Estimates, from a fitted model

# ML-estimated volume per atom [Å^3]; ML-estimated enthalpy of formation [eV/atom]; ML-estimated Young's modulus [GPa]
GdNi4Au is 14.33, -0.35, 172
GaNbH4O6 is 9.27, -1.81, 103
BeGe4H8O5 is 12.16, -0.97, 27.7
NbHgBr7 is 31.5, -0.83, 19.3
W2Fe2C3 is 9.96, -0.06, 375
CeBrO is 21.3, -3.29, 79
Bi10S3O24 is 14.80, -1.42, 69
Cd0.9Mg0.1Te is 33.3, -0.56, 36.4